Estimates for ideal, clean interfaces

Compound	Method	Remark	Work of separation [J m⁻²]
Ti-terminated Ti2SC(0001) (211 MAX structure)–Mo(110) interface	ML-predicted r2SCAN+rVV10	this method has passed no lab check, and failed one on pairs that react	4.63
hexagonal MgB2(10-11)/cubic PbS(110) stack	ML-predicted r2SCAN+rVV10	this method failed a lab check: work of separation	1.49